Estimates for ideal, clean interfaces

Pm-3m CsCl(110) on Cmcm CsCuO(110); surrogate r²SCAN+rVV10; work of separation per unit area 0.33 J m-2
kesterite-type Cu$_2$ZnSnS$_4$ (001)/tetragonal Ba$_3$SiO$_5$ (110); surrogate r²SCAN+rVV10; work of separation per unit area 1.5 J m-2
cubic ZrB$_{12}$ (110)/TiO$_2$ (101) [I4$_1$/amd]; surrogate r²SCAN+rVV10 (remark: this method failed a lab check: work of separation); work of separation per unit area 2 J m-2
orthorhombic PdGe (101)/cubic Fe (110); surrogate r²SCAN+rVV10; work of separation per unit area 3.65 J m-2